ML-HSE06 hybrid DFT predicts that CdGa$_6$SeS$_9$ (110) (Pmc2$_1$, No. 26) (from the bulk band edges) has an E$_{vac}$ − E$_{CBM}$ of 4.05 eV.
ML-HSE06 hybrid DFT gives Cs$_2$Te$_2$S (001) (P2$_1$, No. 4) (from the bulk band edges) an E$_{vac}$ − E$_{CBM}$ of 2.28 eV.
ML-r2SCAN+rVV10 predicts that the (100) surface of C6H8ClCuN2 (C2/c) (from the bulk band edges) has an E$_{vac}$ − E$_{CBM}$ of 3.03 eV.
ML-r2SCAN meta-GGA predicts that the (001) surface of ZrTiO4 (P2/c) (from the bulk band edges) has an E$_{vac}$ − E$_{CBM}$ of 4.32 eV.
ML-HSE06 hybrid DFT predicts that CdGeP$_2$ (110) (I$\bar{4}$2d, No. 122) (from the bulk band edges) has an E$_{vac}$ − E$_{CBM}$ of 3.93 eV.
ML-r2SCAN+rVV10 predicts that the (102) surface of Ag2MgGeSe4 (I-42m) (from the bulk band edges) has an E$_{vac}$ − E$_{CBM}$ of 5.14 eV.
ML-r2SCAN+rVV10 predicts that CsCd$_2$GaTe$_4$ (110) (I$\bar{4}$2m, No. 121) (from the bulk band edges) has an E$_{vac}$ − E$_{CBM}$ of 3.02 eV.
ML-HSE06 hybrid DFT gives YSbS$_4$ (010) (Cmcm, No. 63) (from the bulk band edges) an E$_{vac}$ − E$_{CBM}$ of 5.70 eV.
ML-r2SCAN+rVV10 predicts that the (110) surface of Ba2YInSe5 (Cmc21) (from the bulk band edges) has an E$_{vac}$ − E$_{CBM}$ of 3.69 eV.
ML-r2SCAN meta-GGA gives Ni$_4$HgZnSr$_2$S$_8$ (001) (C2, No. 5) (from the bulk band edges) an E$_{vac}$ − E$_{CBM}$ of 3.91 eV.
ML-r2SCAN meta-GGA predicts that the (01-11) surface of K2ThF6 (P321) (from the bulk band edges) has an E$_{vac}$ − E$_{CBM}$ of 1.16 eV.
ML-HSE06 hybrid DFT gives the (010) surface of LuZnO3 (P21/c) (from the bulk band edges) an E$_{vac}$ − E$_{CBM}$ of 3.89 eV.
ML-r2SCAN meta-GGA gives HgTiO$_3$ (110) (C2/m, No. 12) (from the bulk band edges) an E$_{vac}$ − E$_{CBM}$ of 4.45 eV.
ML-r2SCAN meta-GGA predicts that the (102) surface of NaCoMnO4 (Pmmn) (from the bulk band edges) has an E$_{vac}$ − E$_{CBM}$ of 4.05 eV.
ML-r2SCAN meta-GGA predicts that C$_{22}$H$_{24}$O$_4$S$_2$ (010) (P$\bar{1}$, No. 2) (from the bulk band edges) has an E$_{vac}$ − E$_{CBM}$ of 2.17 eV.
ML-r2SCAN meta-GGA gives MnPd$_3$O$_8$ (001) (P2/m, No. 10) (from the bulk band edges) an E$_{vac}$ − E$_{CBM}$ of 6.36 eV.